ML estimates

| formula | space group | system | functional | remark | result |
|---|---|---|---|---|---|
| Ti2Pt2GaSb | I-42d | - | ML-r2SCAN meta-GGA | - | hole mass 1.56 m_0 |
| GdLiSe3(0001) surface | R-3 | - | ML-r2SCAN meta-GGA | - | surface energy 0.14 J/m^2 |
| cubic spinel zinc thioaluminate | - | Al_i, under the most favorable growth conditions for the defect | ML-r²SCAN with HSE06 band edges | further charges may be stable | formation energy with the Fermi level at midgap 2.17 eV |
| Ga (gallium) | I4_1/amd | dilute Cu solute | ML-r2SCAN meta-GGA | - | solution enthalpy referenced to the pure solute element 0.22 eV |
| a-As29Se71 | - | - | ML-r²SCAN+D3 | a learned potential made the glass | ΔEf 0.01 eV per atom |
| MgGe | I4_1/amd | Ge vacancy (V_Ge) diffusion, path: the easiest | ML-r²SCAN on a learned potential's paths | - | migration energy barrier 0.40 eV |
| Mo12TiGe3O32 | I-43m | - | ML-HSE06 hybrid DFT | - | estimated Eg 2.24 eV |
| cubic GeTe (111) with a cubic Ir (110) overlayer | - | - | ML-r²SCAN+rVV10 with HSE06 band edges | this method failed a lab check | n-type SBH 0.24 eV |
| Ge3SiO8 | P3_221 | Al_Ge | ML-HSE06 hybrid DFT | further charges may be stable | ε(-/0) − Ev 1.41 eV |
| InGaP (In fraction 0.1875)–In0.1875Al0.5Ga0.3125As0.4375P0.5625 heterointerface, coherently strained to (110)-oriented GaAs | - | - | ML-HSE06+SOC | this method failed a lab check | valence-band offset (In0.1875Ga0.8125P minus In0.1875Al0.5Ga0.3125As0.4375P0.5625) 0.11 eV |
| YNiSb4 | I4/mmm | - | ML-r2SCAN meta-GGA | - | bulk resistivity at room temperature 35.0 μΩ·cm |
| largely disordered LaZr on amorphous ZrO2 | - | - | ML-r2SCAN meta-GGA | a learned potential made the glass | rigid work of separation 4.20 J/m^2 |
| Cs6Ca3Cl8F4 | Pbam | - | ML-HSE06, on the structure from r²SCAN+D4 | - | electronic contribution to the relative permittivity at the HSE06 level 2.44 |
| ScPSe2S2 | P6_322 | - | ML-r²SCAN+rVV10 | - | shear modulus G 11.6 GPa |
| amorphous 61Sc2O3–25La2O3–14Ta2O5 (mol%) | - | - | ML-r²SCAN+rVV10 | a learned potential made the glass | energy of formation -3.69 eV per atom |
| film of tetragonal WO3 (001) on cubic InP (110) | - | - | ML-r²SCAN+rVV10 with HSE06 band edges | - | valence-band offset (WO3 minus InP) -2.02 eV |
| Ti2BiRhO5 | I4_1md | - | ML-r2SCAN meta-GGA | - | E_form -2.29 eV per atom |
| KNaCl2 | R-3m | - | ML-r²SCAN+rVV10 | - | average electron effective mass 0.43 m_0 |
| Ru2Si2SeS7 | Pc | - | ML-HSE06+D3 | - | E_form -0.63 eV per atom |
| La3GdMg4Al4Te16 | Pna2_1 | - | ML-r²SCAN+rVV10 | - | shear modulus G 18.8 GPa |
| K2Cu2GeSe4 | Ibam | (110) surface | ML-r2SCAN meta-GGA | - | surface energy 0.23 J/m^2 |
| Ca7SnNb16O32 | Cm | Cr_Sn | ML-r²SCAN with HSE06 band edges | further charges may be stable | ε(-/0) − Ev 1.20 eV |
| BaSiF6 (barium fluorosilicate) | R-3 | - | ML-HSE06 hybrid DFT | - | estimated Eg 10.20 eV |
| Cu2Ga2Te3S | C2 | vanadium substituting for Cu | ML-r²SCAN with HSE06 band edges | further charges may be stable | ε(-/0) − Ev 1.33 eV |
| a-In28As13S24Te35 | - | - | ML-r²SCAN with HSE06's shift | a learned potential made the glass; this method failed a lab check | estimated Tauc gap energy ET 0.97 eV |
| Ta2Nb2C3 | R-3m | neutral V_C, at the C-rich extreme | ML-r2SCAN meta-GGA | - | defect formation energy 1.54 eV |
| Sr2BeCdSn2 | I-4m2 | - | ML-r2SCAN meta-GGA | - | bulk modulus B0 42.4 GPa |
| Ta12C7(0001) surface | P31m | - | ML-r2SCAN meta-GGA | - | surface energy 2.94 J/m^2 |
| BaInAlTe4 | P4/nbm | for T = 300 K | ML-r²SCAN+rVV10 | - | κL (isotopically pure) 1.76 W/mK |
| PdPtS2(100) surface | Pmmm | - | ML-r2SCAN meta-GGA | - | surface energy 0.89 J/m^2 |
| film of cubic ZnS (110) on rhombohedral RbLaO2 (10-14) | - | - | ML-r²SCAN+rVV10 with HSE06 band edges | - | valence-band offset (ZnS minus RbLaO2) 0.03 eV |
| Rb3AsSe16 | Fd-3 | V_As | ML-DD-RSH-CAM | further charges may be stable | ε(-/0) − Ev 1.18 eV |